Predictions of a model fitted to DFT (not first-principles results):

Q: What does ML-DFT-r2SCAN give for monoclinic Sr₃In₄Sn₂ (C2/m, No. 12)?
A: The estimated band gap is 0.0 eV.

Q: What does ML-DFT-r2SCAN give for orthorhombic K₃LiP₂O₇ (C222₁, No. 20)?
A: The estimated band gap is 5.8 eV.

Task: estimate the ML-r²SCAN+rVV10 result for monoclinic MgIn₂Te₂S₂ (C2, No. 5).
Answer: estimated band gap 1.7 eV

Task: estimate the ML-DFT-r2SCAN result for tetragonal BaPd₅Zn₄ (P4/mmm, No. 123).
Answer: estimated band gap 0.0 eV

Q: What does ML-r²SCAN+U give for monoclinic Li₂NiHfO₄ (P2/m, No. 10)?
A: The estimated band gap is 3.8 eV.

Q: What does ML-DFT-r2SCAN give for Na3Si12N17 (I-4)?
A: The estimated band gap is 4.4 eV.

Q: What does ML-DFT-r2SCAN give for Y3Pt2Ga9 (Immm)?
A: The estimated band gap is 0.0 eV.

Q: What does ML-DFT-r2SCAN give for monoclinic Ni₂Au₃Ga₂ (C2/m, No. 12)?
A: The estimated band gap is 0.0 eV.

Q: What does ML-DFT-r2SCAN give for triclinic NaMo₅ReAsTe₇ (P1, No. 1)?
A: The estimated band gap is 0.0 eV.

Q: What does ML-DFT-r2SCAN give for monoclinic EuCa₂BiN₃ (C2/m, No. 12)?
A: The estimated band gap is 0.0 eV.

Task: estimate the ML-DFT-r2SCAN result for tetragonal Cs₂Sm₂Ta₃NbO₁₄ (P4mm, No. 99) (remark: 4f levels left out).
Answer: estimated band gap 2.3 eV

Task: estimate the ML-DFT-r2SCAN result for orthorhombic La₂Ni₂Au (Cmmm, No. 65).
Answer: estimated band gap 0.0 eV

Task: estimate the ML-r²SCAN+rVV10 result for Ag3SbO3 (P-3).
Answer: estimated band gap 0.2 eV

Task: estimate the ML-DFT-r2SCAN result for orthorhombic ScCu₁₀Ni₂Mo₄ (Cmme, No. 67).
Answer: estimated band gap 0.0 eV

Task: estimate the ML-DFT-r2SCAN result for orthorhombic Na₂Mg₃Ge₂ (Ibam, No. 72).
Answer: estimated band gap 0.1 eV

Task: estimate the ML-DFT-r2SCAN result for monoclinic Hf₂TeO₆ (P2₁, No. 4).
Answer: estimated band gap 3.6 eV

Q: What does ML-DFT-r2SCAN give for triclinic Y₇CuAg₇Au₅ (P1, No. 1)?
A: The estimated band gap is 0.0 eV.

Task: estimate the ML-DFT-r2SCAN result for tetragonal BaTi₂Bi₂ (I4/mmm, No. 139).
Answer: estimated band gap 0.0 eV

Task: estimate the ML-r²SCAN+rVV10 result for orthorhombic Ba₄ZnFe₈ (Pmm2, No. 25).
Answer: estimated band gap 0.0 eV

Q: What does ML-DFT-r2SCAN give for tetragonal Zr₄BeB₇ (P4/nmm, No. 129)?
A: The estimated band gap is 0.0 eV.

Q: What does ML-DFT-r2SCAN give for cubic Na₆OSI₂ (Fm3̄m, No. 225)?
A: The estimated band gap is 2.9 eV.

Q: What does ML-DFT-r2SCAN give for NaPu7Cu3Hg7Sb16 (R3m)?
A: The estimated band gap is 0.0 eV.

Q: What does ML-r²SCANh give for tetragonal Cu₂TiSiTe₄ (I4̄, No. 82)?
A: The estimated band gap is 0.9 eV.

Task: estimate the ML-r²SCAN+U+rVV10 result for alluaudite-like NaCo₃(HPO₄)₂(PO₄).
Answer: estimated band gap 3.5 eV

Task: estimate the ML-DFT-r2SCAN result for monoclinic In(SeO₄)(OH) (C2/c, No. 15).
Answer: estimated band gap 3.3 eV

Q: What does ML-DFT-r2SCAN give for rhombohedral Ho₃Cd₈ (R3̄m, No. 166) (remark: 4f levels left out)?
A: The estimated band gap is 0.0 eV.

Q: What does ML-DFT-r2SCAN give for TaCu3 (P21/m)?
A: The estimated band gap is 0.0 eV.

Task: estimate the ML-DFT-r2SCAN result for monoclinic Y₃Si₃O₁₀F (P2₁/c, No. 14).
Answer: estimated band gap 5.9 eV

Task: estimate the ML-DFT-r2SCAN result for tetragonal YAuIn₆ (P4/mmm, No. 123).
Answer: estimated band gap 0.0 eV

Q: What does ML-DFT-r2SCAN give for monoclinic InAg₂RhF₈ (P2/m, No. 10)?
A: The estimated band gap is 1.4 eV.

Q: What does ML-DFT-r2SCAN give for KY2As6Mn14Te2 (R-3m)?
A: The estimated band gap is 0.0 eV.

Q: What does ML-r²SCAN+rVV10 give for rhombohedral cesium hexabromotantalate(V) (R3̄, No. 148)?
A: The estimated band gap is 2.2 eV.